Estimates for ideal, clean interfaces

At the surrogate r²SCAN+rVV10 level, a film of KYS2(10-11) (R-3m) on Ge4As2Te7(0001) (R-3m) shows an ideal work of separation of 0.23 J/m^2.
At the surrogate r²SCAN+rVV10 level, Im-3m W(100) on P4/mcc NbTe4(100) shows an ideal work of separation of 2.62 J/m^2.
According to surrogate r²SCAN+rVV10, a film of Al(110) (Fm-3m) on Ir3Si(110) (I4/mcm) has an ideal work of separation of 5.39 J/m^2.
According to surrogate r²SCAN+rVV10, a film of HfSi2(010) (Cmcm) on LuNbO4(010) (C2/c) (remark: this method failed a lab check: work of separation) has an ideal work of separation of 1.98 J/m^2.
According to surrogate r²SCAN+rVV10, a film of Ca(111) (Fm-3m) on CrB4(100) (Pnnm) has an ideal work of separation of 3.16 J/m^2.
At the surrogate r²SCAN+rVV10 level, a film of ScSi(111) (Cmcm) on YScO3(100) (Pnma) (remark: this method failed a lab check: work of separation) shows an ideal work of separation of 1.53 J/m^2.
According to surrogate r²SCAN+rVV10, a film of BaAg5(0001) (P6/mmm) on Ru(0001) (P6_3/mmc) has an ideal work of separation of 2.68 J/m^2.
According to surrogate r²SCAN+rVV10, a film of Nb2B3(010) (Cmcm) on ZnSiN2(010) (Pna2_1) (remark: this method failed a lab check: work of separation) has an ideal work of separation of 2.79 J/m^2.
According to surrogate r²SCAN+rVV10, Pnma TiSi(001) on R-3m NaScO2(0001) (remark: this method failed a lab check: work of separation) has an ideal work of separation of 0.55 J/m^2.
At the surrogate r²SCAN+rVV10 level, a film of Mg(10-11) (P6_3/mmc) on SrAg5(10-10) (P6/mmm) shows an ideal work of separation of 1.72 J/m^2.
At the surrogate r²SCAN+rVV10 level, P6/mmm TiB2(0001) on P-3m1 Ba5Ta4O15(0001) (remark: this method failed a lab check: work of separation) shows an ideal work of separation of 0.85 J/m^2.
According to surrogate r²SCAN+rVV10, a film of PtSe2(0001) (P-3m1) on RuSi(100) (P2_13) (remark: this method failed a lab check: work of separation) has an ideal work of separation of 1.28 J/m^2.
According to surrogate r²SCAN+rVV10, a film of KLaTe2(10-14) (R-3m) on LiI(100) (Fm-3m) has an ideal work of separation of 0.28 J/m^2.
At the surrogate r²SCAN+rVV10 level, a film of Ag(110) (Fm-3m) on Ca4Sb2O(001) (I4/mmm) (remark: this method failed a lab check: work of separation) shows an ideal work of separation of 1.05 J/m^2.
According to surrogate r²SCAN+rVV10, Al(111) on Zr-ended CaZrO3(010) (orthorhombic perovskite structure) (remark: this method failed a lab check: a work of adhesion's change between two substrates) has an ideal work of separation of 1.3 J/m^2.
At the surrogate r²SCAN+rVV10 level, Cmcm VB(010) on Fm-3m LuN(100) (remark: this method failed a lab check: work of separation) shows an ideal work of separation of 2.05 J/m^2.